Properties predicted by machine learning (not first-principles results):

monolayer HfSe2 on HfSiS by ML-r²SCAN+rVV10 => work per unit area to rigidly separate the interface 0.27 J/m²
single-layer PtS2/TiC (100) by ML-r²SCAN+rVV10 => work per unit area to rigidly separate the interface 0.69 J/m²
single-layer PdS2/NiSi2 (111) by ML-r²SCAN+rVV10 => work per unit area to rigidly separate the interface 1.06 J/m²
single-layer ZrNCl/WSi2 (110) by ML-r²SCAN+rVV10 => work per unit area to rigidly separate the interface 0.38 J/m²
single-layer GaTe/MoSi2 (110) by ML-r²SCAN+rVV10 => work per unit area to rigidly separate the interface 0.81 J/m²
single-layer α-In2Se3 (octahedral In down)/Ta2Se by ML-r²SCAN+rVV10 => work per unit area to rigidly separate the interface 0.41 J/m²
single-layer SnSe/NbS2 by ML-r²SCAN+rVV10 => work per unit area to rigidly separate the interface 0.49 J/m²
monolayer GaTe on Rh(111) by ML-r²SCAN+rVV10 => work per unit area to rigidly separate the interface 1.46 J/m²
single-layer BiOI/PdBi2 by ML-r²SCAN+rVV10 => work per unit area to rigidly separate the interface 0.29 J/m²
single-layer PtTe2/Nb (110) by ML-r²SCAN+rVV10 => work per unit area to rigidly separate the interface 2.02 J/m²
single-layer ZrSe2/Nb2CS2 by ML-r²SCAN+rVV10 => work per unit area to rigidly separate the interface 0.27 J/m²
monolayer BiOCl on Mg(0001) by ML-r²SCAN+rVV10 => work per unit area to rigidly separate the interface 0.33 J/m²